Crystal, Symmetry, System, Functional, Remark, Result
monoclinic MnScO4, No. 13, -, ML-hybrid DFT (HSE06), -, estimated band gap 0.46 eV
orthorhombic FeSbS3, No. 47, -, ML-r2SCAN+rVV10, -, estimated band gap 0.19 eV
NbReTe4 (2L), -, -, ML-r2SCAN+rVV10, this method failed a lab check, work of separation 0.347 J/m²
trigonal Sn9Sc2RbO21, No. 147, -, ML-DFT (r2SCAN), -, plasma frequency 1.39 eV
orthorhombic Sr5Sb2O2, No. 62, "neutral O-site vacancy (V_O), oxygen chemical potential at its upper limit", ML-DFT (r2SCAN), -, formation energy 6.55 eV
tetragonal Li2BaAsP, No. 119, -, ML-r2SCANh, -, electronic permittivity 7.87
monoclinic RuNa2Cl6, No. 12, (11-1)-oriented surface, ML-DFT (r2SCAN), -, ionization energy 6.48 eV
amorphous Al0.52Te0.24Y0.24O1.62, -, -, ML-DFT (r2SCAN), a learned potential made the glass, static dielectric constant 12.9
orthorhombic Zr2NaKS4, No. 63, -, ML-DFT (r2SCAN), -, formation energy -1.69 eV per atom
rhombohedral VNbN2, No. 166, (10-14)-oriented surface, ML-RPBE, -, adsorption energy of S by RPBE -0.84 eV
SrGeO2, P-1, -, ML-DFT (r2SCAN), -, estimated band gap 1.33 eV
orthorhombic GaAl2La3Sr6Se15, No. 36, "(010)-oriented surface, from the bulk band edges", ML-r2SCAN+rVV10, -, ionization energy 5.93 eV